Estimated by a model fitted to DFT

| formula | space group | case | method | remark | result |
|---|---|---|---|---|---|
| 4H-SiC | - | 1NN complex of the N-on-C substitution with Zn on the Si sublattice | estimated HSE06 | shallow levels aren't counted | transition level above valence band (0/-1) 0.53 eV |
| 2H-WS2 | P63/mmc | nearest-neighbour configuration of substitutional Zn on the W site and Ta substituting for W | ML-estimated HSE06 | shallow levels aren't counted | energy of the -1/-2 transition above the valence band top 0.85 eV |
| bulk hexagonal BN | - | Ga_N-Mn_i pair | ML-predicted HSE06 | shallow levels aren't counted | transition level above valence band (+1/0) 3.12 eV |
| rhombohedral LaAlO3 | R-3c | Al_O-I_O complex | ML-HSE06 | shallow levels aren't counted | transition level for +2/+1 relative to the VBM 3.38 eV |
| wurtzite GaN | - | K substituting for Ga paired with an extra, interstitial O atom | estimated HSE06 | shallow levels aren't counted | thermodynamic -1/-2 level above the valence band 1.85 eV |
| 2H-MoS2 | - | Re replacing a Mo atom beside substitutional Re on the Mo sublattice | ML-HSE06 | shallow levels aren't counted | (+2/+1) level measured from the valence band maximum 0.43 eV |
| Hf0.5Zr0.5O2 in hafnia's polar orthorhombic form, with Hf and Zr in alternate (001) planes | - | Fe on Zr's site next to N on O's site | estimated HSE06 | shallow levels aren't counted | ε(0/-1) above the valence band maximum 2.28 eV |
| monoclinic HfO2 | - | B on the Hf sublattice as a nearest neighbour of C at an interstitial site | estimated HSE06 | shallow levels aren't counted | thermodynamic -3/-4 level above the valence band 5.54 eV |